A fitted model's guesses for known or invented materials (not simulated directly)

We ran ML-DFT-HSE06 on RaIn₄Se₇ (Pmn2₁) and found that its electronic part of the relative permittivity (ε_el) is 5.92. We ran ML-DFT-r2SCAN on CuMg₂GaS₄ (I4̄2m) and found that its electronic part of the relative permittivity at the r²SCAN level is 5.23.